Estimated by a model fitted to DFT

the NiSi(111)–AgMg(110) interface was studied in ML-predicted r2SCAN+rVV10 (remark: this method has passed no lab check, and failed one on pairs that react), where its work of separation (WoS) equals 2.33 J/m². a film of InGaP2(112) [P-4m2] [zincblende (110)] on Ag2SO4(011) [Fddd] was studied in ML-predicted r2SCAN+rVV10, where its work of interfacial separation equals 1.29 J/m². a film of HfN(100) [Fm-3m] on BaS(100) [Fm-3m] was studied in ML-predicted r2SCAN+rVV10 (remark: this method failed a lab check: work of separation), where its work of interfacial separation equals 0.86 J/m². Within ML-predicted r2SCAN+rVV10, the ZnWO4(010)–Tl(0001) interface (remark: this method failed a lab check: a work of adhesion's change between two substrates) is found to have a work of separation (WoS) of 0.5 J/m². a film of Mo2N(001) [I4_1/amd] on ZrB2(10-11) [P6/mmm] was studied in ML-predicted r2SCAN+rVV10, where its work of interfacial separation equals 3.76 J/m². Within ML-predicted r2SCAN+rVV10, a film of BiVO4(11-1) [C2/c] on WSe2(0001) [P6_3/mmc] is found to have a work of interfacial separation of 0.32 J/m². a film of Li(100) [Im-3m] on TaS2(0001) [P6_3/mmc] was studied in ML-predicted r2SCAN+rVV10, where its work of interfacial separation equals 2.41 J/m². Within ML-predicted r2SCAN+rVV10, a film of ZrB2(10-11) [P6/mmm] on MgTe(10-10) [P6_3mc] (remark: this method failed a lab check: work of separation) is found to have a work of interfacial separation of 1.18 J/m². Within ML-predicted r2SCAN+rVV10, a film of AuSn4(001) [Ccce] on SnO2(101) [P4_2/mnm] (remark: this method failed a lab check: work of separation) is found to have a work of interfacial separation of 1.12 J/m². Within ML-predicted r2SCAN+rVV10, a film of K2PdCl6(100) [Fm-3m] on Ca4Bi2O(001) [I4/mmm] is found to have a work of interfacial separation of 0.4 J/m². a film of ZrRu(100) [Pm-3m] on Gd2BiO2(001) [I4/mmm] was studied in ML-predicted r2SCAN+rVV10, where its work of interfacial separation equals 3.23 J/m². Within ML-predicted r2SCAN+rVV10, the corundum-structured In2O3(0001)–La(111) interface (remark: this method failed a lab check: a work of adhesion's change between two substrates) is found to have a work of separation (WoS) of 3.14 J/m².